Estimates for ideal, clean interfaces

Rh(001)/NiGe(111) interface by estimated r2SCAN+rVV10 (remark: this method has passed no lab check, and failed one on pairs that react) → interface separation energy 4.3 J/m²
TiN(001)/MoB$_2$(10$\bar{1}$4) interface by estimated r2SCAN+rVV10 (remark: this method has passed no lab check, and failed one on pairs that react) → interface separation energy 2.1 J/m²
ScPd$_3$(100) grown on Bi$_2$MoO$_6$(100) by estimated r2SCAN+rVV10 (remark: this method failed a lab check: work of separation) → work of separation per unit area 2 J/m²
Pd(111)/Mo$_2$C(110) interface by estimated r2SCAN+rVV10 (remark: this method has passed no lab check, and failed one on pairs that react) → interface separation energy 4.2 J/m²
AlB2-type YSi$_2$(10$\bar{1}$1) grown on LiNbO$_2$(0001) by estimated r2SCAN+rVV10 (remark: this method failed a lab check: work of separation) → work of separation per unit area 0.6 J/m²